Machine-learning estimates for known or invented materials (not simulated directly)

ML-r2SCAN+rVV10 run on film of manganese aluminum (001) on tin monoxide (001) (remark: this method failed a lab check) finished: work of separation per unit area = 1.2 J/m2
ML-r2SCAN+rVV10 run on film of arsenic triselenide (010) on scandium oxide (110) (remark: this method failed a lab check) finished: work of separation per unit area = 0.5 J/m2
ML-r2SCAN+rVV10 run on Pnma LaBO3(100) on Pmc21 InGaN2(010) [wurtzite (10-10)], fit 2 (remark: this method failed a lab check) finished: work of separation per unit area = 1.4 J/m2
ML-r2SCAN+rVV10 run on film of indium antimonide (100) on SrN6(001) (remark: this method failed a lab check) finished: work of separation per unit area = 0.5 J/m2
ML-r2SCAN+rVV10 run on film of cubic zinc sulfide (110) on zinc gallate (111), lattice match 2 (remark: this method failed a lab check) finished: work of separation per unit area = 1.5 J/m2
ML-r2SCAN+rVV10 run on P-3m1 Sb2Te(0001) on Im-3 CoSb3(110) (remark: this method failed a lab check) finished: work of separation per unit area = 1.0 J/m2
ML-r2SCAN+rVV10 run on film of vanadium aluminum carbide (0001) on InGaO3(0001) (remark: this method failed a lab check) finished: work of separation per unit area = 3.5 J/m2
ML-r2SCAN+rVV10 run on film of lanthanum dihydride (111) on monoclinic molybdenum dioxide (100) (remark: this method failed a lab check) finished: work of separation per unit area = 2.0 J/m2
ML-r2SCAN+rVV10 run on film of HfIr3(100) on titanium disilicide (010) [Fddd] (remark: this method failed a lab check) finished: work of separation per unit area = 5.6 J/m2
ML-r2SCAN+rVV10 run on film of silicon triboride (010) on cuprous oxide (110) (remark: this method failed a lab check) finished: work of separation per unit area = 2.8 J/m2
ML-r2SCAN+rVV10 run on film of bismuth oxyselenide (103) on calcium oxide (100) (remark: this method failed a lab check) finished: work of separation per unit area = 0.7 J/m2
ML-r2SCAN+rVV10 run on film of Ti2AlN(0001) on TcP3(100) (remark: this method failed a lab check) finished: work of separation per unit area = 4.6 J/m2
ML-r2SCAN+rVV10 run on Fd-3m NdMg2(111) on F-43m CdSe(110) (remark: this method failed a lab check) finished: work of separation per unit area = 1.7 J/m2
ML-r2SCAN+rVV10 run on film of gold(110) on calcium selenide (100) (remark: this method failed a lab check) finished: work of separation per unit area = 1.0 J/m2
ML-r2SCAN+rVV10 run on film of Sr2SnS4(010) on LiRhO2(0001) (remark: this method failed a lab check) finished: work of separation per unit area = 1.1 J/m2
ML-r2SCAN+rVV10 run on Fm-3m LiF(100) on Fd-3m La2Zr2O7(110) (remark: this method failed a lab check) finished: work of separation per unit area = 0.5 J/m2
ML-r2SCAN+rVV10 run on P-3m1 Ce2N2Se(01-11) on F-43m GaSb(111)B, fit 2 (remark: this method failed a lab check) finished: work of separation per unit area = 1.0 J/m2
ML-r2SCAN+rVV10 run on film of gallium arsenide (111)B on copper gallium diselenide (103), lattice match 2 (remark: this method failed a lab check) finished: work of separation per unit area = 1.7 J/m2
ML-r2SCAN+rVV10 run on film of bcc tungsten(110) on tantalum pentoxide (100) (remark: this method failed a lab check) finished: work of separation per unit area = 2.1 J/m2
ML-r2SCAN+rVV10 run on film of Na2HgO2(001) on Nb6C5(110) (remark: this method failed a lab check) finished: work of separation per unit area = 3.0 J/m2
ML-r2SCAN+rVV10 run on film of Sr2Ru3O10(100) on trigonal silica(10-10) (remark: this method failed a lab check) finished: work of separation per unit area = 2.1 J/m2
ML-r2SCAN+rVV10 run on film of zirconium trialuminide (001) on pentatungsten trisilicide (110) (remark: this method failed a lab check) finished: work of separation per unit area = 3.8 J/m2
ML-r2SCAN+rVV10 run on film of V2GaC(0001) on PrMg2(111) (remark: this method failed a lab check) finished: work of separation per unit area = 3.0 J/m2
ML-r2SCAN+rVV10 run on F-43m InSb(110) on I-42d CuInSe2(103) (remark: this method failed a lab check) finished: work of separation per unit area = 0.7 J/m2
ML-r2SCAN+rVV10 run on Pnnm RuAs2(010) on P2/c LuTaO4(010) (remark: this method failed a lab check) finished: work of separation per unit area = 0.4 J/m2
ML-r2SCAN+rVV10 run on film of silver zinc tin sulfide (001) on lanthanum antimonide (100) (remark: this method failed a lab check) finished: work of separation per unit area = 0.9 J/m2
ML-r2SCAN+rVV10 run on film of technetium(10-10) on rhombohedral gallium oxide (0001) (remark: this method failed a lab check) finished: work of separation per unit area = 2.0 J/m2
ML-r2SCAN+rVV10 run on film of nickel subsulfide (01-12) on calcium titanate (010) (remark: this method failed a lab check) finished: work of separation per unit area = 1.3 J/m2
ML-r2SCAN+rVV10 run on film of tantalum phosphide (101) on germanium monosulfide (100) (remark: this method failed a lab check) finished: work of separation per unit area = 1.3 J/m2
ML-r2SCAN+rVV10 run on film of vanadium nitride (100) on bismuth diselenide (100) (remark: this method failed a lab check) finished: work of separation per unit area = 1.0 J/m2
ML-r2SCAN+rVV10 run on film of platinum(100) on niobium-germanium(100) (remark: this method failed a lab check) finished: work of separation per unit area = 5.6 J/m2
ML-r2SCAN+rVV10 run on Fd-3m Bi2Ir2O7(111) on I41/amd TbPO4(110) (remark: this method failed a lab check) finished: work of separation per unit area = 1.1 J/m2